Machine-learning estimates, not calculations

* CaF2 [Fm-3m], interstitial Be diffusion, fluorite-type, charge +2: estimated r2SCAN migration barrier 0.95 eV
* HfSiO4 [I41/amd], phosphorus migration by the interstitial mechanism, zircon-type, charge +3: ML-predicted r2SCAN energy barrier for diffusion (excluding formation) 1.86 eV
* SnO2 [P42/mnm], Si interstitial with charge 0, rutile: estimated r2SCAN kinetic barrier to long-range diffusion 0.8 eV
* CuAu-I ordered InGaAs2, complex of a Ta atom occupying a Ga site and interstitial C, an ordered alloy: surrogate HSE06 binding energy of the pair in charge state 0 0.72 eV
* hexagonal La2O3, P occupying one La site paired with the O_i defect at nearest-neighbour distance: surrogate HSE06 (remark: shallow levels aren't counted) ε(-2/-4) − E_V 4.66 eV
* cubic In2O3, V_In-Cu_i pair: ML-estimated HSE06 (remark: shallow levels aren't counted) transition level above valence band (+2/+1) 0.96 eV
* 4H-SiC, first-neighbour pair formed by the Na_i defect and one Pt atom in place of a host C atom: ML-predicted HSE06 binding energy (positive if they attract) (between neutral defects) 1.88 eV
* diamond cubic Si [Fd-3m], Li on Si's site next to interstitial Si: surrogate HSE06 binding energy (attraction positive) for Li_Si(0) + Si_i(+2) → Li_Si–Si_i(+2) 3.74 eV
* InP [F-43m], migration of interstitial Ni, zinc-blende, charge 0: estimated r2SCAN migration barrier 0.74 eV
* rhombohedral LiTaO3, Te_O–V_O complex [0]: surrogate r2SCAN migration barrier 3.52 eV
* ZrO2 [P42/nmc], indium migration by the interstitial mechanism, tetragonal, charge +3: ML-predicted r2SCAN migration energy 2.17 eV
* AlAs [F-43m], calcium migration by the vacancy mechanism, zinc-blende, on Al's site, paired with a vacancy of Al, charge -4: ML-estimated r2SCAN kinetic barrier to long-range diffusion 2.18 eV
* Y2O3 [Ia-3], I migration by the vacancy mechanism, bixbyite, on O's site, paired with a vacancy of O, charge +3: ML-predicted HSE06 rate-limiting migration barrier 2.22 eV
* zinc-blende GaAs [F-43m], one Al atom in place of a host Ga atom with P occupying one As site as its nearest neighbour: ML-estimated HSE06 fixed-charge binding energy for Al_Ga(0) + P_As(0) → Al_Ga–P_As(0) 0.04 eV
* monoclinic HfO2, V_Hf vacancy paired with a Be_i interstitial: surrogate HSE06 binding energy (positive if they attract) (v_Hf(-4) + Be_i(+2) → v_Hf–Be_i(-2)) 4.56 eV
* C [Fd-3m], first-neighbour pair formed by the Li interstitial and the N_i defect: ML-estimated HSE06 binding energy (positive if they attract) (between neutral defects) 4.91 eV
* wurtzite GaN, complex of the Sr-on-Ga substitution and substitutional Zn on the Ga site at nearest-neighbour separation: ML-estimated HSE06 binding energy evaluated at mid-gap -0.41 eV
* wurtzite ZnO [P63mc], Cd substituting for Zn paired with a Zn_i interstitial: ML-HSE06 association energy for Cd_Zn(0) + Zn_i(+2) → Cd_Zn–Zn_i(+2) 0.31 eV
* wurtzite AlN [P63mc], nearest-neighbour pair of Be on the Al sublattice and a single K interstitial: estimated HSE06 reaction energy gain for Be_Al(-1) + K_i(+1) → Be_Al–K_i(0) 1.13 eV
* α-Al2O3 [R-3c], Ge substituting for Al next to In at an Al site: ML-predicted HSE06 charge-conserving binding energy for Ge_Al(+1) + In_Al(0) → Ge_Al–In_Al(+1) 0.06 eV
* rhombohedral LaAlO3 [R-3c], Sr on the La site next to interstitial Cu: estimated HSE06 complex binding energy, Sr_La(-1) + Cu_i(+3) → Sr_La–Cu_i(+2) 0.7 eV
* diamond-cubic Ge, H at an interstitial site immediately neighbouring the C interstitial: ML-HSE06 binding energy with the Fermi level at the valence band's top 1.74 eV
* fluorite CeO2, carbon interstitial paired with interstitial hydrogen: surrogate HSE06 (remark: shallow levels aren't counted) transition level above valence band (+1/-1) 2.8 eV
* bulk 2H-WS2, nearest-neighbour configuration of Ni occupying one W site and Cl on the S sublattice: surrogate HSE06 complex binding energy, Cl_S(0) + Ni_W(-2) → Cl_S–Ni_W(-2) 1.54 eV
* Si3N4 [P63/m], +1 state of mobile interstitial Mn, β-phase: ML-r2SCAN migration energy 0.19 eV
* zinc-blende GaP, diffusing S interstitials in the -2 charge state: ML-predicted r2SCAN hopping barrier for long-range diffusion 1.18 eV
* zinc-blende BN, Y_B-Cu_i pair: ML-predicted HSE06 neutral-state association energy 0.92 eV
* alpha-quartz GeO2, 1NN complex of the C_O substitutional defect with an interstitial O atom: ML-HSE06 binding energy for C_O(0) + O_i(0) → C_O–O_i(0) 3.4 eV
* molybdenite (MoS2) [P63/mmc], nearest-neighbour configuration of one Sc atom in place of a host Mo atom and a single S vacancy: estimated HSE06 binding energy of the complex formed via Sc_Mo(-2) + v_S(0) → Sc_Mo–v_S(-2) 0.47 eV
* α-quartz SiO2, nearest-neighbour configuration of the Na_i defect and a vacancy on the O sublattice: ML-HSE06 (remark: shallow levels aren't counted) 0/-1 level, VBM-referenced 6.55 eV
* MgO [Fm-3m], B substituting for Mg with the Sn_Mg substitutional defect as its nearest neighbour: surrogate HSE06 pair binding energy at total charge -1 1.89 eV
* wurtzite BeO, first-neighbour pair formed by Hf at a site normally held by Be and Sc on the Be sublattice: ML-predicted HSE06 (remark: shallow levels aren't counted) location of ε(0/-1) above the valence band edge 7.44 eV